I4/mmm Mn2Au(001) on Cmcm ZrGe2(010)
functional: ML-r²SCAN+rVV10
shortest nearest-neighbor distance across the interface: 2.6 Å

Pm-3m TmIn3(100) on I41/a SrMoO4(001)
functional: ML-r²SCAN+rVV10
shortest nearest-neighbor distance across the interface: 2.2 Å

P6_3/mmc Ru (0001) on I-42m Cu2ZnGeS4 (103)
functional: ML-r²SCAN+rVV10
shortest nearest-neighbor distance across the interface: 2.3 Å

F-43m ZnS(110) on R-3m Ba3V2O8(0001)
functional: ML-r²SCAN+rVV10
shortest nearest-neighbor distance across the interface: 2.8 Å